crystal & space group & system & functional & remark & result \\
\hline
non-crystalline Si-Y-Sr-O-N (cation ratio Si:Y:Sr = 43:36:21, N/(N+O) = 0.44) & - & - & ML-r2SCAN+rVV10 & a learned potential made the glass & elastic modulus (E) 102 GPa \\
Rb$_{2}$AuGaH$_{6}$(001) slab & Cm, monoclinic & from the bulk band edges & ML-DFT-HSE06 & - & valence band maximum below the vacuum level 5.29 eV \\